Output of a DFT surrogate for real and hypothetical materials (not simulated directly):

UBeNb5O16 [Pm] by ML-r2SCAN+rVV10 => distance to the next conduction band 0.10 eV
C40At24Br4N2O8Rh2 [P-1, #2] by ML-r2SCAN+rVV10 => elastic constant (C66) 9.5 GPa
strontium cobalt vanadate [I41cd, #110] by ML-r2SCAN+U and HSE06 => refractive index 2.05
Li2In2HgGeSeS6 [Cm] by ML-DFT-r2SCAN => ionic permittivity 5.0